Learned estimates of DFT results for materials that may not exist:

When Ca$_{Rb}$ in rubidium carbonate [No. 15] (under the most favorable growth conditions for the defect) is calculated with ML-r2SCAN with HSE06 band edges (remark: further charges may be stable), the formation energy with Fermi level in mid gap is 0.02 eV. When interstitial Ba in Ba2Al2O5 [Ima2] (in the growth that favours it most) is calculated with ML-r2SCAN with HSE06 band edges (remark: further charges may be stable), the formation energy with Fermi level in mid gap is 3.09 eV. We ran ML-r2SCAN with HSE06 band edges on vanadium at the silicon position in Mg$_{2}$SnSiP$_{4}$ [No. 82] (under the most favorable growth conditions for the defect) (remark: further charges may be stable) and found that its formation energy with Fermi level in mid gap is 1.65 eV. We ran ML-r2SCAN+rVV10 with HSE06 band edges on V$_{Si}$ in Be$_{37}$Si$_{5}$P$_{26}$ [No. 21] (under the most favorable growth conditions for the defect) (remark: further charges may be stable) and found that its formation energy with Fermi level in mid gap is 1.70 eV. When Sn$_{Se}$ in ordered BeTe$_{0.6}$Se$_{0.4}$ [No. 119] (under the most favorable growth conditions for the defect) is calculated with ML-r2SCAN with HSE06 band edges (remark: further charges may be stable), the formation energy with Fermi level in mid gap is 2.25 eV. When Ni$_{Ca}$ in calcium phosphide [No. 206] (under the most favorable growth conditions for the defect) is calculated with ML-r2SCAN with HSE06 band edges (remark: further charges may be stable), the formation energy with Fermi level in mid gap is 2.36 eV. When B on N's site in CsMg4B3N6 [C2/m] (in the growth that favours it most) is calculated with ML-r2SCAN+rVV10 with HSE06 band edges (remark: further charges may be stable), the formation energy with Fermi level in mid gap is 3.63 eV. When Pm$_{Hg}$ in Cu$_{2}$SiHgMoS$_{2}$O$_{4}$ [No. 2] (under the most favorable growth conditions for the defect) is calculated with ML-r2SCAN with HSE06 band edges (remark: further charges may be stable), the formation energy with Fermi level in mid gap is 3.01 eV. We ran an ML model of the study of a defect (r2SCAN+rVV10, against HSE06's band edges) on interstitial H in Cu2GaBTe4 [I-4] (remark: further charges may be stable) and found that its defect's formation energy in mid-gap, under the growth that favours it is 1.19 eV. We ran ML-r2SCAN+rVV10 with HSE06 band edges on Pm$_{Cd}$ in CdAlSbTe [No. 160] (under the most favorable growth conditions for the defect) (remark: further charges may be stable) and found that its formation energy with Fermi level in mid gap is 1.80 eV. We ran ML-r2SCAN with HSE06 band edges on V$_{Ca}$ in calcium selenate [No. 12] (under the most favorable growth conditions for the defect) (remark: further charges may be stable) and found that its formation energy with Fermi level in mid gap is 2.30 eV. When Se$_{As}$ in ordered GaSb$_{0.125}$As$_{0.875}$ [No. 216] (under the most favorable growth conditions for the defect) is calculated with ML-r2SCAN with HSE06 band edges (remark: further charges may be stable), the formation energy with Fermi level in mid gap is 0.32 eV.